Properties predicted by machine learning for known or invented materials:

compound, space group, theory, ideal PCE at 0.5 μm absorber thickness (direct transitions only) [%]
Ba5B3O9CN, #20, ML-r²SCAN shifted to the HSE06 gap, 0
AlInSr2Se5, #36, ML-r²SCAN+rVV10 shifted to the HSE06 gap, 14
Ga8YNd7O24, #151, ML-r²SCAN shifted to the HSE06 gap, 0
Ag21In9SrGe8O41, #15, ML-r²SCAN shifted to the HSE06 gap, 11
BiNpLa2NaRb5Se10, #4, ML-r²SCAN+rVV10 shifted to the HSE06 gap, 26
TcMo7Br12, #148, ML-r²SCAN+rVV10 shifted to the HSE06 gap, 24
C3H14F2N2O13S2Sn2, P21, ML-r²SCAN+rVV10 shifted to the HSE06 gap, 0
Sn3LaCr2O8, P1, ML-r²SCAN+U shifted to the HSE06 gap, 17